None of the values below was calculated or measured; each is a machine-learned estimate of what the named method would yield. Some random noise has been added.

For the Ir(111)/Pd2Si(0001) (Fe2P structure) interface with a sheet density of 5.5e14 O atoms per cm² (remark: this method has passed no lab check, and failed one on pairs that react), the separation energy per unit area (after relaxation, impurity kept on the side that minimizes the energy) at the estimated r2SCAN+rVV10 level of theory is 2.3 J/m2.
Based on estimated HSE06, the binding energy (energy released when two neutral defects form a neutral pair) for a single Si atom replacing S next to a single Te atom replacing S in ZnS is estimated at 0.7 eV.
With the estimated HSE06 functional, the defect binding energy (pair and separate parts all uncharged, positive means bound) for the H_i defect and substitutional W on the Si site on neighbouring sites in hafnon, HfSiO4 works out to 4.82 eV.
The entry for Re on the Hf sublattice directly beside a single O vacancy in polar orthorhombic HfO2 records the estimated HSE06 binding energy (energy released when two neutral defects form a neutral pair) as 3.1 eV.
This section concerns the nearest-neighbour pair of Br occupying one Si site and an extra N atom between lattice sites in SiGe, ordered as zinc blende (the real alloy is random), whose complex binding energy (sum of the two neutral formation energies minus that of the neutral pair) in estimated HSE06 is 1.70 eV.
Q: What is the estimated r2SCAN+rVV10 work of separation (relaxed separated slabs minus the joined interface, per unit area, with the impurity on its preferred side) for the In(101)/TiO2-ended SrTiO3(001) (cubic perovskite structure) junction incorporating 9.2e14 atoms/cm² of F (remark: this method failed a lab check: a work of adhesion's change between two substrates)? A: about 1.3 J/m².
Going by estimated r2SCAN, the interfacial work of separation (both surfaces relaxed, impurity retained by the one that binds it more strongly) for TiN(001) on Al2O3(0001) (corundum structure) with C at a coverage of 0.38 ML between them (remark: not checked against measurements) should be 0.65 J/m².
The estimated r2SCAN number for the solute segregation energy (energy with the dopant at its preferred interface site less that with it in the semiconductor) of the In-on-Si substitution in the interfacial region of HfRu/Si(001) (remark: an idealized interface) is about -1.49 eV.
For a system consisting of the As3CV cluster in silicon, the estimated HSE06 vacancy-dopant cluster binding energy (amount by which the neutral cluster lies below all its isolated neutral parts) is 6.00 eV.
